Rough figures, taken from calculations and perturbed at random

Within approximate r2SCAN, migration of the Cl interstitial in zircon-type ZrSiO4 (singly positive) is found to have a migration barrier Em in the [0 0 1] direction of 0.25 eV.